Machine-learning estimates for real and hypothetical materials (not calculations):

With ML-r2SCAN with HSE06's shift, we obtain for amorphous S36Sb41Se12Te11 (remark: a learned potential made the glass; this method failed a lab check) an estimated Tauc gap of 1.3 eV.
With ML-r2SCAN+U, we obtain for SrCa30FeO32 in P4/mmm a mean electron mass of 1.6 m_e.
Calculations on the ScZr2N3(102) surface in Pnma with ML-r2SCAN yield a work function of 2.0 eV.
Calculations on the (001) surface of Li2HgI4 in P2/m with ML-r2SCAN+rVV10 yield an ionization energy of 6.4 eV.
With ML-r2SCAN, we obtain for Gd2IrO6 in P212121 (remark: without LO-TO splitting) a top optical phonon of 750 cm-1.
Calculations on the Im-3m Ta(110)/P42/nmc HgI2(001) contact with ML-r2SCAN+rVV10 with HSE06 band edges (remark: this method failed a lab check) yield an electron barrier of 0.1 eV.
Calculations on PtBi on β-Ga2O3(100) with ML-r2SCAN yield an interface energy of 1.1 J/m².
Calculations on Y7Np14Pt2RhSe15 in Pmm2 with ML-r2SCAN yield an energy of formation of -1.6 eV/atom.